compound  method  remark  ε_s
non-crystalline (BaO)0.969(Al2O3)0.031  ML-r2SCAN meta-GGA  a learned potential made the glass  18
non-crystalline Si31As44Se25 (at.%)  ML-r2SCAN meta-GGA  a learned potential made the glass  10
amorphous In61Li29W10 oxide  ML-r2SCAN meta-GGA  a learned potential made the glass  16
amorphous Ti59Si21Nb20 oxide  ML-r2SCAN meta-GGA  a learned potential made the glass  19
amorphous Ni60La40 oxynitride with 23% N  ML-r2SCAN meta-GGA  a learned potential made the glass  20
amorphous Al88Nb12 oxide  ML-r2SCAN meta-GGA  a learned potential made the glass  10
amorphous In87Hf8Sb5 oxide  ML-r2SCAN meta-GGA  a learned potential made the glass  17
amorphous As48In11Ge11Se30  ML-r2SCAN meta-GGA  a learned potential made the glass  17
amorphous Fe oxynitride with 11% N  ML-r2SCAN meta-GGA  a learned potential made the glass  16
non-crystalline Hf27As56Te17 (at.%)  ML-r2SCAN meta-GGA  a learned potential made the glass  20
amorphous Si64B28Zr8 oxide  ML-r2SCAN meta-GGA  a learned potential made the glass  4.3
amorphous Al50Si35Hf15 oxide  ML-r2SCAN meta-GGA  a learned potential made the glass  8